Estimates, from a fitted model

For each compound: ML-estimated volume per atom V₀ [Å³]; ML-estimated formation enthalpy [eV/atom]; ML-estimated Debye temperature [K]; ML-estimated volume modulus [GPa]
C4SeH10O2F4, 9.78, -0.77, 259, 11
Y3GaN, 21.1, -1.1, 390, 100
Rb8Al5H15, 21.0, -0.31, 220, 13
GdV2BrO9, 14.62, -2.1, 325, 58
Te2Tl7Ni, 28.3, -0.16, 113, 32
PrAl7Ru3 (space group R-3c, No. 167), 16.07, -0.61, 407, 130
KZnH3N2, 12.64, -0.35, 343, 28
SrEu6Ga6Si3H2O26, 12.02, -2.9, 436, 130